Estimates, from a fitted model

For each compound: ML-estimated volume per atom [Å³]; ML-estimated Debye temperature [K]; ML-estimated formation enthalpy per atom [eV/at.]; ML-estimated thermal conductivity [W/(m K)]
Sr2.9Ca0.1CuPtO6: 13.70 370 -2.14 1.7
Ca3AsBrO4 (space group P2_13): 16.93 350 -2.71 2.0
K2MgRu2O8·2H2O: 12.49 310 -1.43 1.8
PtH4Cl2O2: 13.39 210 -0.82 2.0
Mn4SiB2H2O10: 10.01 510 -2.28 2.6
Cu4FH4NaSe3: 14.30 240 -0.48 1.0
H8PtS2O12: 9.79 330 -1.11 2.2
KMnNbO5: 13.83 420 -2.44 2.3
Ni3Zn: 11.46 410 -0.17 63
Ag2H12C3S3Br2As6: 15.89 190 -0.10 0.9
Zr3DyAs3NClO13: 15.60 370 -2.58 2.1
TmNa3Te3: 31.0 180 -1.25 1.1
Tb2W3MoO12: 12.48 400 -2.65 3.0
Cu0.2Be0.8PH5O5 (space group P2_12_12_1): 9.27 430 -1.56 1.9
Au3NiNd (space group I4mm): 18.34 190 -0.51 22
Rh4Fe: 13.53 430 -0.05 46
EuTlSbS3 (space group P2_1/c): 26.9 180 -1.05 0.68
Zn2Cl0.6Br0.4N: 17.40 310 -0.71 3.3
Cu9Mn3Pd2As7 (space group P-6): 14.96 230 -0.19 7.3
Mg5La4Si6: 22.9 380 -0.60 5.0
Ge2H10Se6O7: 14.27 230 -0.76 1.5
Na2SiBr6O18 (space group R-3): 14.87 270 -0.47 1.3
SnCu2Ti (space group Fm-3m): 15.14 280 -0.24 20
Rb2Cd0.05Pt0.95I6 (space group Fm-3m): 39.2 110 -0.89 0.55
ordered Sr0.5Ca1.5Ge: 29.4 290 -0.68 1.4
CeTl5Co2Cl12O24: 18.59 180 -0.72 1.2
In6Ti6Ho (space group P6/mmm): 19.88 330 -0.34 11
Y3Si2 (space group P4_2/mnm): 24.0 370 -0.84 2.5
C7H3Br2F2IO3: 15.41 170 -0.46 1.5
Ti2KSe6: 25.4 190 -1.07 1.3
K2Mg2Zn4Ge3.75Si0.25O15: 14.12 380 -2.20 2.5
CrSrS4: 22.9 270 -1.13 1.8